# Neural-network predictions for real and hypothetical materials (not simulated directly)

Within ML-r2SCAN+rVV10, platinum(001)/platinum silicide (111) (MnP type) (remark: this method failed a lab check) is found to have a work of separation of 3.97 J m-2.

Within ML-r2SCAN+rVV10, osmium(0001)/barium oxide (001) (rock salt type) (remark: this method failed a lab check) is found to have a work of separation of 0.98 J m-2.

lead(001)/pentatungsten trisilicide (101) (W5Si3 type) was studied in ML-r2SCAN+rVV10 (remark: this method failed a lab check), where its work of separation equals 1.76 J m-2.

Within ML-r2SCAN+rVV10, cerium(001)/S-ended Ti2SC(0001) (211 MAX type) (remark: this method failed a lab check) is found to have a work of separation of 3.00 J m-2.

CuPd(110)/Mo-ended molybdenum diboride (0001) (rhombohedral molybdenum diboride type) was studied in ML-r2SCAN+rVV10 (remark: this method failed a lab check), where its work of separation equals 4.49 J m-2.

Within ML-r2SCAN+rVV10, titanium(0001)/TiO2-ended barium titanate (001) (cubic perovskite type) (remark: this method failed a lab check) is found to have a work of separation of 3.54 J m-2.

W(110) on LaScO3(010) (orthorhombic perovskite structure) was studied in ML-r2SCAN+rVV10 (remark: this method failed a lab check), where its work of separation equals 1.84 J m-2.

Fe(110) on Al-ended Ti2AlC(0001) (211 MAX structure) was studied in ML-r2SCAN+rVV10 (remark: this method failed a lab check), where its work of separation equals 3.87 J m-2.

Within ML-r2SCAN+rVV10, titanium aluminide (101)/yttrium diboride (10−11) (aluminium diboride type) (remark: this method failed a lab check) is found to have a work of separation of 2.88 J m-2.

indium(101)/dititanium nitride (111) (anti-rutile type) was studied in ML-r2SCAN+rVV10 (remark: this method failed a lab check), where its work of separation equals 1.85 J m-2.

Within ML-r2SCAN+rVV10, titanium nitride (001)/molybdenum monocarbide (10−10) (tungsten carbide type) (remark: this method failed a lab check) is found to have a work of separation of 2.53 J m-2.

Within ML-r2SCAN+rVV10, palladium(001)/strontium stannate (001) (orthorhombic perovskite type) (remark: this method failed a lab check) is found to have a work of separation of 1.66 J m-2.

Within ML-r2SCAN+rVV10, palladium(111)/zinc oxide (10−10) (wurtzite type) (remark: this method failed a lab check) is found to have a work of separation of 1.74 J m-2.

Within ML-r2SCAN+rVV10, rhodium(111)/Ti-ended Ti2SC(0001) (211 MAX type) (remark: this method failed a lab check) is found to have a work of separation of 5.78 J m-2.

lead(111)/ditantalum boride (101) (CuAl2 type) was studied in ML-r2SCAN+rVV10 (remark: this method failed a lab check), where its work of separation equals 2.43 J m-2.

Within ML-r2SCAN+rVV10, Cu3Au(111) on CaZrO3(001) (orthorhombic perovskite structure) (remark: this method failed a lab check) is found to have a work of separation of 1.05 J m-2.

rhenium(0001)/strontium fluoride (111) (fluorite type) was studied in ML-r2SCAN+rVV10 (remark: this method failed a lab check), where its work of separation equals 0.55 J m-2.

osmium(0001)/lithium niobate (11−20) (lithium niobate type) was studied in ML-r2SCAN+rVV10 (remark: this method failed a lab check), where its work of separation equals 1.63 J m-2.

Within ML-r2SCAN+rVV10, titanium(0001)/ditantalum silicide (101) (CuAl2 type) (remark: this method failed a lab check) is found to have a work of separation of 4.70 J m-2.

cerium(111)/Hf-ended hafnium diboride (0001) (aluminium diboride type) was studied in ML-r2SCAN+rVV10 (remark: this method failed a lab check), where its work of separation equals 3.21 J m-2.

Within ML-r2SCAN+rVV10, bismuth(0001)/ruthenium monosilicide (110) (caesium chloride type) (remark: this method failed a lab check) is found to have a work of separation of 1.04 J m-2.

Within ML-r2SCAN+rVV10, Ru(0001) on Ti-ended Ti3AlC2(0001) (312 MAX structure) (remark: this method failed a lab check) is found to have a work of separation of 5.64 J m-2.

Within ML-r2SCAN+rVV10, Pb(111) on LaAlO3(10−10) (rhombohedral perovskite structure) (remark: this method failed a lab check) is found to have a work of separation of 0.47 J m-2.

rhenium(0001)/Sc-ended scandium diboride (11−21) (aluminium diboride type) was studied in ML-r2SCAN+rVV10 (remark: this method failed a lab check), where its work of separation equals 2.99 J m-2.

Within ML-r2SCAN+rVV10, nickel(111)/Ti-ended titanium diboride (0001) (aluminium diboride type) (remark: this method failed a lab check) is found to have a work of separation of 5.57 J m-2.

ruthenium aluminide (110)/tungsten dioxide (100) (tugarinovite type) was studied in ML-r2SCAN+rVV10 (remark: this method failed a lab check), where its work of separation equals 2.19 J m-2.

lead(111)/dimolybdenum nitride (100) (anti-anatase type) was studied in ML-r2SCAN+rVV10 (remark: this method failed a lab check), where its work of separation equals 1.75 J m-2.

thallium(0001)/dititanium nitride (111) (anti-rutile type) was studied in ML-r2SCAN+rVV10 (remark: this method failed a lab check), where its work of separation equals 1.42 J m-2.

gold(111)/yttrium oxyfluoride (0001) (rhombohedral oxyfluoride type) was studied in ML-r2SCAN+rVV10 (remark: this method failed a lab check), where its work of separation equals 0.44 J m-2.

Within ML-r2SCAN+rVV10, nickel(001)/diplatinum silicide (100) (ThH2 type) (remark: this method failed a lab check) is found to have a work of separation of 3.85 J m-2.

gallium(010)/thorium dioxide (111) (fluorite type) was studied in ML-r2SCAN+rVV10 (remark: this method failed a lab check), where its work of separation equals 0.72 J m-2.

Within ML-r2SCAN+rVV10, nickel(111)/scandium disilicate (111) (thortveitite type) (remark: this method failed a lab check) is found to have a work of separation of 1.10 J m-2.